Approximate values from a learned model for known or invented materials (not simulated directly)

Au$_{6}$Sn$_{5}$ (C2/c, no. 15)
functional: ML-r2SCAN
predicted band gap: 0.00 eV

GaON$_{3}$H$_{6}$Cl$_{3}$ (C2/c, no. 15)
functional: ML-r²SCAN+rVV10
electron effective mass: 1.26 m_e

C$_{8}$H$_{6}$ClN$_{3}$O (P-1, no. 2)
functional: ML-r²SCAN+rVV10
bulk modulus: 14.2 GPa

film of cubic V$_{3}$Ge(100) on W(110) [Im-3m]
functional: ML-r²SCAN+rVV10
remark: this method failed a lab check
work of separation: 5.13 J/m²

K(110) coating on Ti-terminated CaTiO$_{3}$(010)
functional: ML-r²SCAN+rVV10
remark: this method failed a lab check
work of separation: 0.95 J/m²

I4/mmm Pt2Si(101) on P63/mmc MnBi(10-10)
functional: ML-r²SCAN+rVV10
remark: this method failed a lab check
work of separation: 1.71 J/m²

cubic RbBr(110) deposited on cubic AgCl(100)
functional: ML-r²SCAN+rVV10 with HSE06 band edges
valence offset (film less substrate): -1.20 eV

Sc2Y2TeS5 (P21/m), (10-3) surface
functional: ML-r²SCAN+rVV10
surface energy: 0.63 J/m2

NaLiZnSe2 (P3m1)
functional: ML-r2SCAN
remark: without LO-TO splitting
highest zone-center phonon: 365 cm-1

glassy IGTO (Ga:In:Sn = 70:19:11)
functional: ML-r²SCAN+rVV10
remark: a learned potential made the glass
formation energy: -1.93 eV/atom

Cs5V6SiGe4 (R-3m)
functional: ML-r2SCAN
bulk modulus: 20.6 GPa

Bi$_{15}$InV$_{16}$O$_{64}$ (I-4m2, no. 119)
functional: ML-r²SCAN and HSE06
static dielectric constant: 38.4